Machine-learning estimates, not calculations

According to estimated HSE06, the first-neighbour pair formed by Zr occupying one Al site and interstitial Cu in alpha-Al2O3 (space group R-3c) has a Fermi-level-dependent binding energy at the conduction band's bottom of 1.29 eV. According to surrogate HSE06, B substituting for Hf as a nearest neighbour of a single Sr atom replacing Hf in monoclinic HfO2 (space group P21/c) has a charge-neutral pair binding energy of 2 eV.